HgGa2SiAs4 (100) (I-4)
functional: ML-r2SCAN meta-GGA
specific surface energy: 0.68 J/m^2

Sr2BeAs2 (010) (Cmc21)
functional: ML-r2SCAN+rVV10
specific surface energy: 0.82 J/m^2